Estimates, from a fitted model

For each compound: ML-estimated lattice constant [Å]; ML-estimated Vickers hardness [GPa]
FeCoO (P6$_3$/mmc, #194), 3.359 4.55
K9Nd2Co3As7 (P-6), 9.58 2.10
manganese monochloride (F$\bar{4}$3m, #216), 5.359 1.49
PtMnLa (P$\bar{6}$2m, #189), 7.17 3.59
Ba5I2O9Ta2 (P63/mmc), 5.782 3.63
Ti$_2$Tm (P6/mmm, #191), 5.520 2.10
Hf2GeN4 (Fd-3m), 8.84 21.4
RuAl$_4$Mg (I4/mcm, #140), 7.45 6.2
Ru$_5$Ga$_9$Eu$_2$ (I4/mmm, #139), 6.84 5.7
RbTm0.02Cd0.98BrCl2 (Pm-3m), 5.009 0.65
Ga$_{1.75}$Si$_{5.25}$Ni$_3$ (Im$\bar{3}$m, #229), 6.76 10.5
IrPrO$_4$ (P4/nbm, #125), 8.15 8.9
Gd$_3$Al$_{10}$Si$_4$Rh$_{29}$ (P4/nmm, #129), 7.58 6.9
samarium oxyfluoride (P4/nmm, #129), 3.982 5.5
BeMn$_3$H$_6$O$_{10}$ (R$\bar{3}$, #148), 7.93 6.1
LiTi$_{0.3}$Mn$_{1.7}$O$_4$ (Fd$\bar{3}$m, #227), 8.59 7.7
NiSmPO (R$\bar{3}$m, #166), 3.921 6.5
Co$_2$Sr$_2$RbF$_9$ (R$\bar{3}$m, #166), 5.302 2.69
Sr$_{0.94}$Mn$_{1.62}$Te$_{0.38}$O$_6$ (P312, #149), 6.007 6.1
Ru$_6$Pd$_6$Li (P6/mmm, #191), 3.793 3.19
Sr$_3$GeN (Pm$\bar{3}$m, #221), 5.198 3.37
Mn$_{2.86}$Ni$_{0.14}$In (P$\bar{4}$3m, #215), 6.258 4.57
SrAg$_{1.65}$Sn$_{2.35}$ (I4/mmm, #139), 4.793 1.96
NiAlNaF$_6$ (P4$_2$/mnm, #136), 5.868 3.85